{"formula": "Cu2C3S3", "sg": "#2", "xc": "ML-r2SCAN+rVV10", "bulk modulus K [GPa]": 65}
{"formula": "ScRuSn", "sg": "P-62m", "xc": "ML-r2SCAN", "bulk modulus K [GPa]": 136}
{"formula": "BeAlBS4", "sg": "I-4", "xc": "ML-r2SCAN", "bulk modulus K [GPa]": 77}
{"formula": "ZrTaV6CN4", "sg": "#146", "xc": "ML-r2SCAN", "bulk modulus K [GPa]": 264}